Surrogate-model predictions

Compound	Method	Work of separation per unit area [J/m²]
InNbO4(010) on a HfO2(001) [Pbca] substrate	estimated r2SCAN+rVV10	2.44